Surrogate-model predictions

| Crystal | Theory | Work of separation (WoS) [J/m2] |
|---|---|---|
| cubic Mg2Si (111) deposited on monoclinic PbTi3O7 (100) | surrogate r2SCAN+rVV10 | 1.28 |